Surrogate-model predictions (not calculations):

Calculations on nickel antimonide (10-10) on top of BaAgSb(11-20) with ML-r2SCAN+rVV10 with HSE06 band edges (remark: this method failed a lab check) yield an n-type Schottky barrier of 0.41 eV.
Calculations on yttrium manganese telluride (Y2Mn2Te5) [C2/m] with ML-r2SCAN+rVV10 yield a K0 of 42.0 GPa.
With ML-r2SCAN with HSE06 band edges, we obtain for ScNi2Ga on 3C-SiC(001) (remark: this method failed a lab check) an n-type Schottky barrier of 0.42 eV.
Calculations on Y16Zn3GaIr3Pt9 [P23] with ML-r2SCAN meta-GGA yield a K0 of 99 GPa.
Calculations on the cadmium telluride (001)/ScPd2Ga interface with ML-r2SCAN with HSE06 band edges (remark: this method failed a lab check) yield an n-type Schottky barrier of 0.20 eV.
With ML-r2SCAN meta-GGA, we obtain for intermetallic ScRu2Al [Pmmm] a shear modulus of elasticity of 79 GPa.
With ML-r2SCAN+rVV10, we obtain for rubidium barium chromium sulfide (RbBaCrS4) [P21/m] an enthalpy of formation of -1.40 eV per atom.
With ML-r2SCAN with HSE06 band edges, we obtain for NbIr on Ge(001) (remark: this method failed a lab check) an n-type Schottky barrier of 0.51 eV.
With ML-r2SCAN with HSE06 band edges, we obtain for Ca on the O site in Y3O4Br [Cmcm] (remark: further charges may be stable) a transition level ε(−/0) measured from the VBM of 5.20 eV.
With ML-r2SCAN meta-GGA, we obtain for Th2NiZnC [P4/mmm] an enthalpy of formation of -0.31 eV per atom.
Calculations on a (22-1)-oriented surface of Mn2SbAsPt4 [P1] with ML-r2SCAN meta-GGA yield a work function of 4.69 eV.
Calculations on a H interstitial in TaBr2Cl2 [Immm] with ML-r2SCAN+rVV10 with HSE06 band edges (remark: further charges may be stable) yield a transition level ε(0/+) measured from the VBM of 1.35 eV.
Calculations on a (001)-oriented surface of Ti3Mn12V3Si6Ge14 [P2/m] with ML-r2SCAN meta-GGA yield a surface energy of 1.30 J/m2.
Calculations on a (311)-oriented surface of palladium gallium oxide (Pd2GaO4) [Fd-3m] with ML-r2SCAN meta-GGA yield a surface energy of 1.08 J/m2.
With ML-r2SCAN+rVV10, we obtain for CdIn2SiP4 [I-42m] an isotope-pure κph at room temperature, averaged over directions (BTE, r2SCAN) of 18.5 W/m·K.
With ML-r2SCAN meta-GGA, we obtain for calcium rhenium carbide (Ca2ReC2) [Pnma] an enthalpy of formation of -0.17 eV per atom.
With ML-r2SCAN+rVV10, we obtain for amorphous Ge13As9Sb5Te73 (remark: a learned potential made the glass) a Young's modulus of 19.7 GPa.
With ML-r2SCAN+rVV10, we obtain for the interface between silver(001) and lithium carbonate (001) (remark: this method failed a lab check) an interfacial cleavage energy of 0.39 J/m2.
With ML-r2SCAN+rVV10, we obtain for the ZrCu2Se4 bilayer (remark: this method failed a lab check) a reversible work of separation per unit interface area of 0.357 J/m2.
With ML-r2SCAN+rVV10, we obtain for 64HfO2-36BaO glass (mol%) (remark: a learned potential made the glass) a Young's modulus of 82 GPa.
Calculations on a (010)-oriented surface of Zn2TiGe2O8 [Cmc21] (from the bulk band edges) with ML-r2SCAN+rVV10 yield a VBM depth below vacuum of 7.67 eV.
With ML-r2SCAN+rVV10, we obtain for silicon(111) deposited on strontium indate (101), lattice match 2 (remark: this method failed a lab check) a work of separation (WoS) of 2.35 J/m2.
Calculations on a neutral vacant Se site in gallium titanium selenide (GaTiSe3) [P21/m] (Se-rich growth conditions) with ML-r2SCAN+rVV10 yield a ΔEf of 2.27 eV.
Calculations on strontium cerium tin oxide (Sr2CeSnO6) [P21/c] (evaluated at temperature T = 300 K) with ML-r2SCAN meta-GGA yield a lattice contribution to thermal conductivity in the isotopically pure limit of 3.4 W/m·K.